# Predictions of a model fitted to DFT for real and hypothetical materials (not calculations)

When a selenium-on-manganese antisite in orthorhombic Ba2MnTeSe2 (Pnma, orthorhombic) is calculated with ML-r2SCAN+rVV10 with HSE06 band edges (remark: further charges may be stable), the (0/1−) CTL above the VBM is 1.30 eV.
When a nitrogen-on-oxygen substitution in monoclinic LiAuO2 (P2_1/c, monoclinic) is calculated with ML-r2SCAN with HSE06 band edges (remark: further charges may be stable), the (0/1−) CTL above the VBM is 2.43 eV.